Machine-learning estimates (not simulated directly).

1. SnNbO4 [R-3m, #166], 300 K: ML-r2SCAN+U isotopically pure κ_ph 3.11 W/m·K
2. TaNb on amorphous Al2O3: ML-r2SCAN meta-GGA (remark: a learned potential made the glass) work of separation with slabs frozen at the interface geometry 2.99 J/m2
3. Ca2Sn(100)/TiSi(110): ML-r2SCAN+rVV10 (remark: this method failed a lab check) work of separation W_sep 1.55 J/m2
4. crystalline AlNb/a-HfO2, interfacial oxygen 2 nm⁻²: ML-r2SCAN meta-GGA (remark: a learned potential made the glass) work of separation with slabs frozen at the interface geometry 2.87 J/m2
5. AgPt5Si [P4/mmm, #123]: ML-DFT (PBEsol) bulk modulus K 232 GPa
6. Sr2(PO4)F [P-1, #2]: ML-r2SCAN meta-GGA (remark: without LO-TO splitting) highest phonon wavenumber at q = 0 (without LO–TO splitting) 1069 cm^-1
7. KErS2(10-14)/CdP2(100): ML-r2SCAN+rVV10 (remark: this method failed a lab check) work of separation W_sep 0.59 J/m2
8. SrAg2Se2(101) [Pnma, #62]: ML-r2SCAN+rVV10 surface energy σ 0.66 J/m2